Rough figures, taken from calculations and perturbed at random.

Method: approximate HSE; property: metastable (−/0) acceptor level below the conduction band; structure: the $\mathrm{Al_{Hf}}$-$\mathrm{F_{O}}$ associate in hafnium oxide (HfO$_{2}$) (Pca2$_{1}$); value: 0.11 eV.
Approximate HSE predicts the metastable (0/+) donor level below the conduction band for F on O's site in α-quartz SiO2 (P3221) to be 2.21 eV.
The metastable (+/2+) double donor level below the conduction band obtained with approximate HSE for the $\mathrm{Be_{Ga}}$-$\mathrm{V_{Sb}}$ associate in gallium antimonide-I is about 0.04 eV.
The table lists the approximate HSE metastable (0/+) donor level below the conduction band for the $\mathrm{Ca_{Ga}}$-$\mathrm{N_{O}}$ associate in beta-gallium oxide (C2/m) (remark: Ca_Ga–N_O(+1) has rearranged away from the named sites; the host may rearrange around Ca_Ga–N_O(+1)) as about 1.65 eV.
Approximate HSE | Si on La's site in hexagonal La2O3 (P-3m1) | metastable (−/0) acceptor level below the conduction band | about 0.43 eV
Note that the approximate HSE metastable (3+/4+) transition level below the conduction band for the $\mathrm{C_{O}}$-$\mathrm{Sc_{Hf}}$ associate in ordered Hf$_{0.5}$Zr$_{0.5}$O$_{2}$ (Pc, atomically ordered alloy) (remark: the host may rearrange around C_O–Sc_Hf(+3)) is about 3.9 eV.
Question: For the $\mathrm{C_{O}}$-$\mathrm{V_{O}}$ associate in monoclinic hafnium oxide (P2$_{1}$/c), what is the metastable (+/2+) double donor level below the conduction band in approximate HSE? Answer: 3.26 eV.
The approximate HSE data give the metastable (0/+) donor level below the conduction band for Si on Zr's site next to a vacancy of O in monoclinic ZrO2 (P21/c) as about 1.86 eV.
Method: approximate HSE; property: metastable (5+/6+) transition level below the conduction band; structure: the $\mathrm{C_{O}}$-$\mathrm{Ge_{Zr}}$ associate in monoclinic zirconia (P2$_{1}$/c) (remark: the host may rearrange around C_O–Ge_Zr(+6); C_O–Ge_Zr(+6) may not be converged); value: about 2.43 eV.
For reference, the approximate HSE metastable (0/+) donor level below the conduction band for the $\mathrm{Ba_{Hf}}$-$\mathrm{Y_{Hf}}$ associate in m-hafnium oxide (remark: Ba_Hf–Y_Hf(0) has rearranged away from the named sites; the host may rearrange around Ba_Hf–Y_Hf(0)) is 5.7 eV.
This section concerns the $\mathrm{Zr_{Hf}}$-$\mathrm{Cu_{i}}$ associate in monoclinic hafnium oxide, whose metastable (−/0) acceptor level below the conduction band in approximate HSE is 1.3 eV.
System: the $\mathrm{F_{O}}$-$\mathrm{V_{N}}$ associate in disilicon dinitride oxide (Si$_{2}$N$_{2}$O) (Cmc2$_{1}$) (remark: F_O–v_N(0) can rearrange into a lower defect; F_O–v_N can rearrange into a lower defect); functional: approximate HSE; metastable (0/+) donor level below the conduction band: 4.48 eV.
The approximate HSE prediction for the metastable (+/2+) double donor level below the conduction band of C on O's site next to Ti on Al's site in alpha-Al2O3 (R-3c) is about 5.77 eV.
Based on approximate HSE, the metastable (+/2+) double donor level below the conduction band for the $\mathrm{Y_{Ca}}$-$\mathrm{Y_{Ca}}$ associate in calcium fluoride (CaF$_{2}$) (Fm$\bar{3}$m) is estimated at 0.62 eV.
